{"compound": "Al(111)/Zr-terminated orthorhombic perovskite-type SrZrO3(010) stack", "method": "ML-r²SCAN+rVV10", "remark": "this method failed a lab check", "work of separation [J/m²]": 1.14}